ML estimates for real and hypothetical materials (not calculations)

Within ML-r2SCAN, a neutral Sr vacancy in SrMo3S10 (space group P21/c) (Sr-rich) is found to have a ΔE<sub>f</sub> of 6.16 eV. A neutral Mg vacancy in Mg3SnTe4 (space group I-42m) (Mg-rich) was studied in ML-r2SCAN, where its ΔE<sub>f</sub> equals 2.51 eV. A neutral P vacancy in Ti2Fe3P (space group P63/mmc) (P-rich) was studied in ML-r2SCAN, where its ΔE<sub>f</sub> equals 4.07 eV. Within ML-r2SCAN+rVV10, a neutral vacancy on the tellurium sublattice (V<sub>Te</sub>) in Cu<sub>3</sub>NbTe<sub>4</sub> (space group P-43m, #215) (Te-rich regime) is found to have a ΔE<sub>f</sub> of 3.93 eV. Neutral Va_S in AgInGeS4 (space group No. 82) (sulfur chemical potential at its upper limit) was studied in ML-r2SCAN, where its ΔE<sub>f</sub> equals 1.86 eV. Within ML-r2SCAN, a neutral vacancy on the nitrogen sublattice (V<sub>N</sub>) in Ti<sub>4</sub>TaN<sub>5</sub> (space group Immm, #71) (N-rich regime) is found to have a ΔE<sub>f</sub> of 2.07 eV. Within ML-r2SCAN, a neutral Mn vacancy in MnRhMo2 (space group I4mm) (Mn-rich) is found to have a ΔE<sub>f</sub> of 2.32 eV. Within ML-r2SCAN, a neutral vacancy on the nitrogen sublattice (V<sub>N</sub>) in Y<sub>6</sub>N<sub>5</sub> (space group C2/m, #12) (N-rich regime) is found to have a ΔE<sub>f</sub> of 4.48 eV. Within ML-r2SCAN, a neutral N vacancy in TaMoN2 (space group Pmmn) (N-rich) is found to have a ΔE<sub>f</sub> of 1.32 eV. Within ML-r2SCAN, a neutral Te vacancy in Ba2SiGeTe5S (space group Pnma) (Te-rich) is found to have a ΔE<sub>f</sub> of 0.94 eV. Within ML-r2SCAN, a neutral vacancy on the silver sublattice (V<sub>Ag</sub>) in Sc<sub>4</sub>AgGa<sub>3</sub> (space group R-3m, #166) (Ag-rich regime) is found to have a ΔE<sub>f</sub> of 0.70 eV. A neutral vacancy on the strontium sublattice (V<sub>Sr</sub>) in SrSi<sub>2</sub>O<sub>5</sub> (space group Pnma, #62) (Sr-rich regime) was studied in ML-r2SCAN, where its ΔE<sub>f</sub> equals 12.02 eV. A neutral Be vacancy in SrBe2(PO4)2 (space group P21/c) (Be-rich) was studied in ML-r2SCAN, where its ΔE<sub>f</sub> equals 9.95 eV. Within ML-r2SCAN, a neutral vacancy on the sulfur sublattice (V<sub>S</sub>) in Ca<sub>5</sub>LaS<sub>6</sub> (space group C2/m, #12) (S-rich regime) is found to have a ΔE<sub>f</sub> of 5.41 eV. A neutral vacancy on the indium sublattice (V<sub>In</sub>) in InCr<sub>5</sub>S<sub>8</sub> (space group P1, #1) (In-rich regime) was studied in ML-r2SCAN, where its ΔE<sub>f</sub> equals 0.88 eV. Within ML-r2SCAN, a neutral As vacancy in NbRuAs (space group Pnma) (As-rich) is found to have a ΔE<sub>f</sub> of 3.50 eV. A neutral vacancy on the tellurium sublattice (V<sub>Te</sub>) in CsBiMgTe<sub>3</sub> (space group Cmcm, #63) (Te-rich regime) was studied in ML-r2SCAN+rVV10, where its ΔE<sub>f</sub> equals 1.95 eV. A neutral vacancy on the aluminum sublattice (V<sub>Al</sub>) in YPd<sub>4</sub>Al<sub>8</sub> (space group I4/mmm, #139) (Al-rich regime) was studied in ML-r2SCAN, where its ΔE<sub>f</sub> equals 1.77 eV. Within ML-r2SCAN, a neutral vacancy on the titanium sublattice (V<sub>Ti</sub>) in Ti<sub>2</sub>GeCr<sub>3</sub> (space group C222<sub>1</sub>, #20) (Ti-rich regime) is found to have a ΔE<sub>f</sub> of 2.65 eV. A neutral N vacancy in LaMg2N2 (space group P-3m1) (N-rich) was studied in ML-r2SCAN, where its ΔE<sub>f</sub> equals 3.73 eV. Within ML-r2SCAN, a neutral vacancy on the iron sublattice (V<sub>Fe</sub>) in LuFe<sub>10</sub>Ge<sub>2</sub> (space group Immm, #71) (Fe-rich regime) is found to have a ΔE<sub>f</sub> of 1.40 eV. A neutral O vacancy in MgGa2TiO6 (space group Pna21) (O-rich) was studied in ML-HSE06, where its ΔE<sub>f</sub> equals 4.97 eV. A neutral Zn vacancy in Hf4Zn2Al5 (space group P2/m) (Zn-rich) was studied in ML-r2SCAN, where its ΔE<sub>f</sub> equals 1.74 eV. A neutral vacancy on the oxygen sublattice (V<sub>O</sub>) in Sc<sub>6</sub>Ge<sub>4</sub>O<sub>17</sub> (space group P2/c, #13) (O-rich regime) was studied in ML-r2SCAN, where its ΔE<sub>f</sub> equals 3.36 eV.